Estimates from a network trained on simulations for materials that may not exist:

Ba<sub>3</sub>ScTe<sub>2</sub>S<sub>2</sub>F (R3) by ML-DFT (r2SCAN) → shear modulus 23.3 GPa
Sb<sub>10</sub>O<sub>3</sub> (R-3m) by ML-r2SCAN+rVV10 → shear modulus 21.0 GPa
strontium beryllium oxide Sr<sub>2</sub>BeO<sub>3</sub> (C2/c) by ML-r2SCAN+rVV10 → shear modulus 53 GPa
Mg<sub>3</sub>Sn<sub>2</sub>Bi<sub>3</sub>Se<sub>3</sub>I<sub>9</sub>Cl<sub>4</sub> (P3m1) by ML-r2SCAN+rVV10 → shear modulus 9.8 GPa
intermetallic MgAg<sub>6</sub>In (P4/mmm) by ML-DFT (r2SCAN) → shear modulus 24.9 GPa
intermetallic Mn<sub>2</sub>Al<sub>7</sub>Pd<sub>14</sub>Au<sub>3</sub> (P4/nmm) by ML-DFT (r2SCAN) → shear modulus 53 GPa
RhGa(BiO<sub>3</sub>)<sub>2</sub> (P-1) by ML-DFT (r2SCAN) → shear modulus 57 GPa
Cs<sub>2</sub>Ca<sub>2</sub>HfTa<sub>2</sub>O<sub>10</sub> (P2<sub>1</sub>/c) by ML-DFT (r2SCAN) → shear modulus 38.5 GPa
BaAc<sub>2</sub>Rb<sub>2</sub>TiO<sub>9</sub> (P-1) by ML-DFT (r2SCAN) → shear modulus 33.9 GPa
LaMgSiO<sub>4</sub>F (C2/c) by ML-r2SCAN+rVV10 → shear modulus 56 GPa
intermetallic Fe<sub>7</sub>Cu<sub>2</sub> (Fmmm) by ML-DFT (r2SCAN) → shear modulus 59 GPa
LiTa2B2N2 (R-3m) by ML-DFT (r2SCAN) → shear modulus 145 GPa
KTeCa (P63mc) by ML-DFT (r2SCAN) → shear modulus 7.0 GPa
Mn<sub>3</sub>Al<sub>12</sub>Te<sub>9</sub>As<sub>5</sub> (Pn-3m) by ML-r2SCAN+rVV10 → shear modulus 25.9 GPa
SrRh6Ga3As (P-6m2) by ML-DFT (r2SCAN) → shear modulus 69 GPa
NaGaSi<sub>2</sub>N<sub>4</sub> (P4mm) by ML-r2SCAN+rVV10 → shear modulus 105 GPa
Sc<sub>2</sub>CuSn<sub>2</sub>Sb<sub>2</sub>Ir<sub>2</sub>Pd<sub>9</sub> (P3m1) by ML-DFT (r2SCAN) → shear modulus 40.5 GPa
magnesium palladium platinum germanide Mg<sub>3</sub>PdPt<sub>3</sub>Ge<sub>2</sub> (P-62m) by ML-DFT (r2SCAN) → shear modulus 45.6 GPa
Mg<sub>2</sub>Cd<sub>2</sub>Ge<sub>4</sub>SbAs<sub>7</sub> (Pmmn) by ML-r2SCAN+rVV10 → shear modulus 27.3 GPa
intermetallic Sc<sub>4</sub>PtPd (F-43m) by ML-DFT (r2SCAN) → shear modulus 28.6 GPa
cadmium beryllium tungsten oxide Cd<sub>2</sub>BeWO<sub>6</sub> (R3) by ML-r2SCAN+U → shear modulus 51 GPa
MoCF2 (Cmcm) by ML-r2SCAN+U+rVV10 → shear modulus 36.8 GPa
Dy<sub>14</sub>Hf<sub>2</sub>As<sub>8</sub>Se<sub>9</sub> (Cmmm) by ML-r2SCAN+rVV10 → shear modulus 54 GPa
NbMnAu2 (P4/mmm) by ML-DFT (r2SCAN) → shear modulus 55 GPa